Estimated by a model fitted to DFT

cubic Mo(110) grown on cubic VTc(111); ML-predicted r2SCAN+rVV10; work of separation: 5.02 J/m²
I4/mmm TiAl3(112) on I4/m Nb5Te4(110); ML-predicted r2SCAN+rVV10; work of separation: 1.54 J/m²